Machine-learning estimates, not calculations

| crystal | theory | remark | result |
|---|---|---|---|
| P63/mmc Co(10-10) on P3121 IrGe4(0001) | estimated r²SCAN+rVV10 | - | interface separation energy 3.09 J/m² |
| Al(111) on NiSi(111) (MnP structure) | estimated r²SCAN+rVV10 | this method has passed no lab check, and failed one on pairs that react | work of interfacial separation per unit area 2.67 J/m² |
| SrNb$_{4}$O$_{6}$(001) (P4/mmm)/ScAuSn(100) (F-43m) | estimated r²SCAN+rVV10 | this method failed a lab check: work of separation | interface separation energy 1.17 J/m² |
| I4/mmm In(101) on P-3m1 Mg3Sb2(01-11) | estimated r²SCAN+rVV10 | this method failed a lab check: work of separation | interface separation energy 0.65 J/m² |